Machine-learning estimates for real and hypothetical materials (not simulated directly):

When amorphous Al49Si28La23 oxide is calculated with ML-r²SCAN (remark: a learned potential made the glass), the formation energy is -3.23 eV/atom.
We ran ML-r2SCAN+D3 on amorphous Sb22As4Ge11O63 (remark: a learned potential made the glass) and found that its formation energy is -1.65 eV/atom.
When non-crystalline SiTe (atomic ratio Si:Te = 74:26) is calculated with ML-r2SCAN+D3 (remark: a learned potential made the glass), the formation energy is -0.09 eV/atom.
When amorphous Si42La43Ti15 oxide is calculated with ML-r²SCAN (remark: a learned potential made the glass), the formation energy is -3.35 eV/atom.
When non-crystalline Si–Y–Ta–O (14.4 at.% Si, 10.1 at.% Y, 9 at.% Ta and 66.5 at.% O) is calculated with ML-r²SCAN (remark: a learned potential made the glass), the formation energy is -3.18 eV/atom.
We ran ML-r2SCAN+D3 on non-crystalline InSiTe (atomic ratio In:Si:Te = 3:26:71) (remark: a learned potential made the glass) and found that its formation energy is 0.01 eV/atom.
We ran ML-r2SCAN+D3 on non-crystalline SbTe (atomic ratio Sb:Te = 33:67) (remark: a learned potential made the glass) and found that its formation energy is 0.01 eV/atom.
When non-crystalline Si–Ta–Ti–O (13.3 at.% Si, 9.8 at.% Ta, 8.6 at.% Ti and 68.3 at.% O) is calculated with ML-r²SCAN (remark: a learned potential made the glass), the formation energy is -2.92 eV/atom.
We ran ML-r²SCAN on non-crystalline Si–Ta–Sr–La–O (12.8 at.% Si, 10.4 at.% Ta, 6.2 at.% Sr, 5.2 at.% La and 65.5 at.% O) (remark: a learned potential made the glass) and found that its formation energy is -3.17 eV/atom.
When amorphous Ga5Sb4Te78Se13 is calculated with ML-r2SCAN+D3 (remark: a learned potential made the glass), the formation energy is 0.03 eV/atom.
When non-crystalline Si–Sc–Ta–O–N (15.3 at.% Si, 10.8 at.% Sc, 8.7 at.% Ta, 58.7 at.% O and 6.5 at.% N) is calculated with ML-r²SCAN (remark: a learned potential made the glass), the formation energy is -2.93 eV/atom.
When non-crystalline Si–Al–La–O (22.7 at.% Si, 11 at.% Al, 1.8 at.% La and 64.5 at.% O) is calculated with ML-r²SCAN (remark: a learned potential made the glass), the formation energy is -3.01 eV/atom.
We ran ML-r²SCAN on amorphous Si50Y28Sc22 oxynitride with 36% N (remark: a learned potential made the glass) and found that its formation energy is -2.63 eV/atom.
When non-crystalline Si–Mg–O–N (24.2 at.% Si, 15.5 at.% Mg, 53.1 at.% O and 7.2 at.% N) is calculated with ML-r²SCAN (remark: a learned potential made the glass), the formation energy is -2.67 eV/atom.
We ran ML-r²SCAN on non-crystalline Al–Si–Y–O–N (21.8 at.% Al, 12.9 at.% Si, 5.7 at.% Y, 44.7 at.% O and 14.9 at.% N) (remark: a learned potential made the glass) and found that its formation energy is -2.63 eV/atom.
We ran ML-r²SCAN on non-crystalline Si–Al–O–N (24.4 at.% Si, 15 at.% Al, 39.4 at.% O and 21.2 at.% N) (remark: a learned potential made the glass) and found that its formation energy is -2.25 eV/atom.
When non-crystalline AsTeSe (atomic ratio As:Te:Se = 40:17:43) is calculated with ML-r2SCAN+D3 (remark: a learned potential made the glass), the formation energy is 0.02 eV/atom.
When amorphous Si71Ti20Sc9 oxynitride with 30% N is calculated with ML-r²SCAN (remark: a learned potential made the glass), the formation energy is -2.37 eV/atom.
When non-crystalline Si–Al–Ti–O–N (24.3 at.% Si, 6.8 at.% Al, 4.6 at.% Ti, 56.5 at.% O and 7.7 at.% N) is calculated with ML-r²SCAN (remark: a learned potential made the glass), the formation energy is -2.71 eV/atom.
We ran ML-r2SCAN+D3 on amorphous Si6Se3Te91 (remark: a learned potential made the glass) and found that its formation energy is 0.10 eV/atom.
When amorphous Si57Y43 oxide is calculated with ML-r²SCAN (remark: a learned potential made the glass), the formation energy is -3.30 eV/atom.
When amorphous Ge20Sb22Si10Te48 is calculated with ML-r2SCAN+D3 (remark: a learned potential made the glass), the formation energy is 0.06 eV/atom.
We ran ML-r2SCAN+D3 on non-crystalline Ga3Sb2 (remark: a learned potential made the glass) and found that its formation energy is -0.25 eV/atom.
When non-crystalline AsSbS (atomic ratio As:Sb:S = 25:24:51) is calculated with ML-r2SCAN+D3 (remark: a learned potential made the glass), the formation energy is -0.11 eV/atom.